ML estimates (not simulated directly).

We ran ML-DFT (r2SCAN) on IrMgOsRh in Pmmm and found that its predicted energy gap is 0.00 eV. When Li4CoTeO6 in C2 is calculated with ML-r2SCAN+U, the predicted energy gap is 2.95 eV. When Sc2Si2O7 (scandium pyrosilicate) in P21/m is calculated with ML-TASK, the predicted energy gap is 5.92 eV. When RuPt3Te4 in Pm is calculated with ML-DFT (r2SCAN), the predicted energy gap is 0.00 eV. When Mg3Ni8Sr in R3m is calculated with ML-DFT (r2SCAN), the predicted energy gap is 0.00 eV. When Cr7Ge7N36Sr21 in Pbcm is calculated with ML-r2SCAN+rVV10, the predicted energy gap is 0.31 eV. When Cs2NaOsO6 in Fmm2 is calculated with ML-DFT (r2SCAN), the predicted energy gap is 0.93 eV. We ran ML-DFT (r2SCAN) on O33Ta12V in C2 and found that its predicted energy gap is 0.00 eV.